## CuLa4LiO8 (space group P-1)
ML-r²SCAN and HSE06 results
electronic permittivity: 4.64

## GeSi2Se3S3 (space group R3)
ML-r²SCAN+rVV10 results
electron effective mass: 0.72 m_e